Predictions of a model fitted to DFT for real and hypothetical materials

When orthorhombic Hg1 Li1 Mg3 [Cmcm] is calculated with ML-DFT-r2SCAN, the modulus of elasticity in shear is 25 GPa.